Approximate values: calculated results with some random noise added.

In the case of C_Ge or C_Si at the interface between Si and the Si0.75Ge0.25(001) substrate (sheet concentration of 1.66×10¹⁴ atoms/cm²) (remark: the alloy is an ordered stand-in), the interface segregation energy E_seg with respect to bulk Si from approximate r²SCAN is -0.06 eV.
The approximate r²SCAN prediction for the E_bind of the vacancy-impurity complex (attractive if > 0) of Nb-vacancy-assisted migration of Nb-site Ti in bcc niobium metal is 0.17 eV.
Entry for Y on Zr's site next to a vacancy of O in ZrSiO4 (I41/amd): approximate HSE charge-state transition level (+1/−1) referenced to the VBM = about 3.45 eV.
If approximate HSE is used for the Ge–Sn complex (GeSi–SnSi) in quartz (silicon dioxide) (P3221), the resulting pairing energy for Fermi level at the valence band maximum (positive if bound) is -0.1 eV.
Question: For GaAs0.4375P0.5625/Al0.375Ga0.625P on Al0.375Ga0.625P(110), what is the barrier height for electrons going from GaAs0.4375P0.5625 to Al0.375Ga0.625P in approximate HSE06 with spin–orbit coupling? Answer: -0.3 eV.
The entry for the F–vacancy complex (FO–VSr) in tetragonal strontium titanium oxide (I4/mcm) (remark: sensitive to the host's soft mode; the perfect host can distort, which the reference lacks) records the approximate r²SCAN lowest energy found relative to the nearest-neighbour configuration for defects 4.73 Å apart in charge state -1 as 0.05 eV.
Property: pairing energy for neutral defects (positive if bound); system: C on Si's site next to interstitial Li in alpha-quartz SiO2 (P3221) (remark: C_Si–Li_i can rearrange into a lower defect); approximate HSE value: about 1.9 eV.
